These calculated values have been blurred a little, so none is exact

crystal & space group & case & theory & remark & pair binding energy for Fermi level at the conduction band minimum (energy cost of separating the pair) [eV] \\
\hline
α-aluminum oxide & R-3c, No. 167 & Ge-Si pair (Ge$_{\mathrm{Al}}$–Si$_{\mathrm{Al}}$) & approximate HSE06 & some electrons of Ge_Al(-3) may be the host's own; some electrons of Si_Al(-3) may be the host's own & 0.37 \\